compound  space group  theory  static permittivity
tetragonal BaFe2GeSe6  P4/ncc, no. 130  ML-DFT (r2SCAN)  12.2
trigonal Zn3Hf2TiP6  P31m, no. 157  ML-r2SCANh  36.4
monoclinic Rb2ZnGeO4  Pc, no. 7  ML-DFT (r2SCAN)  7.9
triclinic FeGeF6  P-1, no. 2  ML-r2SCAN+U and HSE06  5.37
triclinic BaSr3Ca2Si4O14  P-1, no. 2  ML-DFT (r2SCAN)  11.0
V6Si4O17  P1  ML-r2SCAN+U  9.9
AgAlTiO4  R3c  ML-DFT (r2SCAN)  9.1
Zr2PoO6  C2  ML-r2SCANh  42.9
orthorhombic Al2AsPO8  Pmc21, no. 26  ML-DFT (r2SCAN)  6.33
rhombohedral Ca3MoO6  R-3, no. 148  ML-DFT (r2SCAN)  15.0
orthorhombic VNF2  Cmc21, no. 36  ML-r2SCAN and r2SCAN+rVV10  9.2
monoclinic Zn2CuBiO6  C2/c, no. 15  ML-r2SCAN+U and HSE06  12.8
monoclinic Sr2RhAsO6  P21/c, no. 14  ML-DFT (r2SCAN)  20.8
Y2Cu2O2TeS  P4mm  ML-DFT (r2SCAN)  19.8
orthorhombic MgTiMoO6  Pbcn, no. 60  ML-r2SCANh  27.0
monoclinic Na3Bi2InS6  C2/m, no. 12  ML-r2SCAN and HSE06  37.0